Neural-network predictions (not calculations).

1. Mo(111)–GaS monolayer interface: ML-r²SCAN+rVV10 with HSE06 band edges (remark: this method failed a lab check) n-type barrier height 1.00 eV
2. Cu(100)–WSe2 monolayer interface: ML-r²SCAN+rVV10 with HSE06 band edges (remark: this method failed a lab check) n-type barrier height 0.71 eV